ML-r²SCAN+rVV10 predicts that orthorhombic RbPtSnSe3 [Cmcm] has a DOS at EF with SOC of 0.322 per eV per atom.

ML-r2SCAN gives orthorhombic LaScPtCu [Amm2] an interband contribution to ε2 at 0.5 eV of 72.

ML-r²SCAN+rVV10 with HSE06 band edges gives a Sb atom occupying a Te lattice site (SbTe) in monoclinic MgZn2Te3 [Cc] (remark: further charges may be stable) an E_CBM - E(0/-) of 2.07 eV.

ML-r2SCAN gives orthorhombic CaCdSnO4 [Imma] an elastic stiffness constant C44 of 54.3 GPa.